SrZnSbF (P4/nmm), (102) surface plane, from the bulk band edges by ML-hybrid DFT (HSE06) => ionization potential (IP) 3.68 eV
P<sub>6</sub>H<sub>4</sub>AgAs<sub>5</sub> (R-3), (10-11) surface plane, from the bulk band edges by ML-r²SCAN+rVV10 => ionization potential (IP) 5.05 eV
silica (C222<sub>1</sub>), (110) surface plane, from the bulk band edges by ML-hybrid DFT (HSE06) => ionization potential (IP) 10.42 eV
Y2InBP3N (P-1), (10-1) surface, from the bulk band edges by ML-hybrid DFT (HSE06) => ionization potential (IP) 4.78 eV